Estimates for ideal, clean interfaces

PtSe₂(0001) deposited on TaB(001) was studied in estimated r2SCAN+rVV10, where its work of separation equals 1.7 J/m².
Nb₃B₂(110) deposited on Rh₂P(111) was studied in estimated r2SCAN+rVV10, where its work of separation equals 3.8 J/m².